{"compound": "RbBBr4", "space_group": "No. 186", "method": "ML-r2SCAN shifted to the HSE06 gap", "index of refraction n for 589 nm light": 1.77}